At the ML-r2SCAN+rVV10 with HSE06 band edges level, Cu3Au(111) on Ga2O3(0001) (corundum structure) shows an E_c − E_F at the interface of 1.96 eV.

According to ML-DFT-r2SCAN, the Cu16Co14Ta2TeO34 (31-3) surface [C2/m, monoclinic] has an ionization potential of 4.64 eV.

At the ML-DFT-r2SCAN level, an OsTc/amorphous HfSiO4 stack (remark: a learned potential made the glass) shows a W_sep (unrelaxed) of 1.40 J m⁻².

At the ML-DFT-r2SCAN level, the Ta4ScC4 (1-31) surface [P-1, triclinic] shows an E_vac − E_F of 3.61 eV.